## Al2O3-doped ZrO2 glass (14.3 mol% Al2O3)
ML-r2SCAN with HSE06's shift results
remark: a learned potential made the glass; this method failed a lab check
predicted Tauc gap: 5.2 eV

## SrSnO3/KNb0.5Ta0.5O3 heterostructure, coherently strained to (001)-oriented Ba0.5Pb0.5Hf0.25Sn0.75O3
an ML model of a dielectric-dependent hybrid + SOC results
remark: this method failed a lab check
hole barrier from the first layer into the second: -0.7 eV

## Hf2PbO in P63/mmc, (21-30) slab
ML-r2SCAN meta-GGA results
adsorption energy of H by r2SCAN: -0.9 eV

## V3In2CuWO10 in P-1
ML-HSE06 hybrid DFT results
predicted band gap: 1.5 eV

## YRh2As2 in P4/nmm
ML-HSE06 hybrid DFT results
predicted band gap: 0.0 eV

## Y2Zn3In3 in Pmmm
ML-r2SCAN meta-GGA results
plasma frequency: 5.3 eV

## Cs3Hg2Cl2F5 in I4/mmm
ML-HSE06 hybrid DFT results
predicted band gap: 3.1 eV

## double-layer CrCu2Se4
ML-r2SCAN+rVV10 results
remark: this method failed a lab check
work of separation: 0.35 J/m²

## Cu3SbSe4 in P-43m, (431) slab
ML-r2SCAN meta-GGA results
adsorption energy of F by r2SCAN: 0.3 eV

## Sm(ClO4)3 in P63/m
ML-r2SCAN meta-GGA results
electronic permittivity: 2.5

## CaBeGa2Ag2Te6 in P2/c
ML-r2SCAN+rVV10 results
bulk modulus: 39 GPa

## amorphous In42Sn35Ga23 oxide
ML-r2SCAN meta-GGA results
remark: a learned potential made the glass
static dielectric constant: 15

## TiGe2 on an AlGaN2(0001) substrate
ML-r2SCAN with HSE06 band edges results
remark: this method failed a lab check
electron barrier: 1.5 eV

## ZrS2 monolayer on a VSe2 electrode
ML-r2SCAN+rVV10 with HSE06 band edges results
remark: this method failed a lab check
electron barrier: 0.3 eV

## Ga2O3-TiO2-La2O3-Al2O3 glass (36.1 mol% TiO2, 10.7 mol% La2O3 and 6.6 mol% Al2O3, balance Ga2O3)
an ML model of a learned potential results
density: 4.6 g/cm³

## Fe2AlSn in P6mm, (10-11) slab
ML-r2SCAN meta-GGA results
surface energy: 1.2 J/m²

## Ag10H12N6O2 in P21/c
ML-r2SCAN+rVV10 results
formation energy: -0.1 eV per atom

## Zr4SiC3 in P63/mmc, (0001) slab
ML-r2SCAN meta-GGA results
surface energy: 2.3 J/m²

## monolayer GeS on Os(10-10)
ML-r2SCAN+rVV10 with HSE06 band edges results
remark: this method failed a lab check
electron barrier: 0.8 eV

## Na3Li3Tm4O9 in P2/m
ML-HSE06 hybrid DFT results
electronic permittivity: 3.2

## amorphous Mo59Mg41 oxynitride with 41% N
ML-r2SCAN meta-GGA results
remark: a learned potential made the glass
static dielectric constant: 18

## LaLu(CN2)3 in R3c
ML-r2SCAN meta-GGA results
remark: without LO-TO splitting
highest zone-center phonon frequency: 2201 cm⁻¹

## ThSnN in P4/nmm
ML-r2SCAN meta-GGA results
bulk modulus: 74 GPa

## Ga2AlSbTe6 in P1
ML-r2SCAN+rVV10 results
hole mass: 0.8 m_e